All values below are estimates from a machine-learned model of what the named method would give, not calculations or measurements. Some random noise has been added.

For the relaxed separation work (lower of the values for leaving the impurity on the film or on the substrate) of Ca(111) on Al-ended 211 MAX-type Ti2AlC(0001) with F at 0.43 monolayer coverage where the two meet (remark: not checked against measurements), estimated r2SCAN yields 1.6 J/m2.
Estimated r2SCAN+rVV10 relaxed film-substrate work of separation for the Bi(0001)/FeB-type TiSi(210) interface with H at an areal density of 9.6 nm^-2 (remark: this method has passed no lab check, and failed one on pairs that react): about 0.6 J/m2.
For Cu(001) in contact with V2C(111) (ζ-Fe2N structure) across an interface containing C at 0.21 monolayer coverage (remark: not checked against measurements), the relaxed work of separation (cost per unit area of detaching the film, with the impurity on the more favourable face) at the estimated r2SCAN level of theory is 2.6 J/m2.
If estimated r2SCAN+rVV10 is used for CuAu(101) in contact with lithiophosphate-type Li3PO4(110) across an interface containing a sheet density of 9.1e14 Cl atoms per cm² (remark: this method failed a lab check: a work of adhesion's change between two substrates), the resulting interfacial work of separation (both surfaces relaxed, impurity retained by the one that binds it more strongly) is 0.6 J/m².
Applied to Al(111)/CrB-type TaB(111) with 11.7 atoms/nm² of H between film and substrate (remark: this method has passed no lab check, and failed one on pairs that react), estimated r2SCAN+rVV10 gives the relaxed interfacial work of separation as about 1.47 J/m².
The value we adopt for the estimated r2SCAN+rVV10 work of separation (relaxed separated slabs minus the joined interface, per unit area, with the impurity on its preferred side) of Os(0001) in contact with tetragonal zirconia-type ZrO2(101) across an interface containing 1.3e15 atoms/cm² of C (remark: this method failed a lab check: a work of adhesion's change between two substrates) is 1.2 J/m2.
The estimated r2SCAN result for the work of separation (relaxed, with the impurity staying on whichever surface gives the lower energy) of TiAl(101) on anti-CdI2-type Ta2C(01-12) with 8.8 atoms of S per square nanometre trapped beneath the film (remark: not checked against measurements) is 1.9 J/m2.
Next is Hf-ended aluminium diboride-type HfB2(0001) covered first with F at a dose of 3.5e14 cm^-2 and then with CoAl(110) (remark: this method has passed no lab check, and failed one on pairs that react), where estimated r2SCAN+rVV10 puts the film-substrate work of separation (including relaxation, with the impurity remaining on the surface where it is more stable) at about 2.3 J/m2.
Using estimated r2SCAN+rVV10, we find that the relaxed interfacial work of separation for In(101) deposited over 1.2e15 Ti atoms per square centimetre on tetragonal zirconia-type HfO2(101) (remark: this method failed a lab check: a work of adhesion's change between two substrates) is 2.7 J/m2.
The estimated r2SCAN functional places the relaxed work of adhesion for the Re(0001)/rock salt-type NbN(001) interface after the addition of 10.3 atoms of O per square nanometre (remark: not checked against measurements) at about 1.2 J/m².
If you need the relaxed work of separation for W-ended WC(0001) (tungsten carbide structure) coated with Zn(0001), with 2.0e14 Al atoms per square centimetre at the boundary (remark: not checked against measurements), estimated r2SCAN gives about 3.06 J/m².
Applied to the Rh(111)/HfO2(001) (baddeleyite structure) junction incorporating F impurities at 1.3e15 cm⁻² (remark: not checked against measurements), estimated r2SCAN gives the relaxed adhesion energy (work per area to split the interface, minimized over which surface keeps the impurity) as about 1.23 J/m2.
Density functional theory with estimated r2SCAN puts the separation energy per unit area (after relaxation, impurity kept on the side that minimizes the energy) for Pd-ended PdCoO2(0001) (delafossite structure) covered first with 12.2 H atoms per square nanometre and then with Pt(001) (remark: not checked against measurements) at 2.8 J/m².
Turning to a film of Pb(111) on V-ended 211 MAX-type V2AlC(0001) with 5.4e14 H atoms per square centimetre at the interface (remark: not checked against measurements), the estimated r2SCAN relaxed work of adhesion amounts to 1.77 J/m².
The estimated r2SCAN+rVV10 functional places the relaxed adhesion energy (work per area to split the interface, minimized over which surface keeps the impurity) for the La(001)/Nb2C(01-11) (anti-CdI2 structure) stack with Cl at a dose of 5.6e14 cm^-2 between the layers (remark: this method has passed no lab check, and failed one on pairs that react) at 1.44 J/m².
For a system consisting of a layer of Al(111) on a substrate of V-ended VB2(0001) (aluminium diboride structure) with 3.2e14 atoms/cm² of Mn sandwiched between them (remark: this method has passed no lab check, and failed one on pairs that react), the estimated r2SCAN+rVV10 relaxed work of separation (cost per unit area of detaching the film, with the impurity on the more favourable face) is about 3.99 J/m2.
